formula & space group & method & effective mass of holes in the a–b plane [m0] \\
\hline
copper vanadium oxide Cu3V4O12 & R-3 & ML-r2SCAN+U & 4 \\
CsRbYF6 & P3m1 & ML-r²SCAN & 16 \\
Li2Sc7InCl14 & P-4 & ML-r²SCAN & 7 \\
Ba3Cu2Sc2O5S2 & I4/mmm & ML-r²SCAN & 0.9 \\
barium silver oxide BaAg2O4 & I4_1/a & ML-r²SCAN & 7 \\
KPbScCl6 & P-31c & ML-r2SCAN+rVV10 & 13 \\
RbSc(SeO3)2 & P6_3mc & ML-r²SCAN & 4 \\
cesium potassium aluminum hydride Cs2KAlH6 & R-3m & ML-r²SCAN & 1.9 \\